Within ML-r2SCAN, a-(La2O3)0.517(Ga2O3)0.207(SiO2)0.276 (remark: a learned potential made the glass) is found to have a ΔE_f of -3.26 eV atom⁻¹.

Within ML-r2SCAN, amorphous Sb89Y11 oxynitride with 26% N (remark: a learned potential made the glass) is found to have a ΔE_f of -1.47 eV atom⁻¹.

amorphous Ge32Si15Te34Se19 was studied in ML-r²SCAN+D3 (remark: a learned potential made the glass), where its ΔE_f equals -0.02 eV atom⁻¹.

Within ML-r²SCAN+D3, a-As30Sb4Te34Se32 (remark: a learned potential made the glass) is found to have a ΔE_f of 0.04 eV atom⁻¹.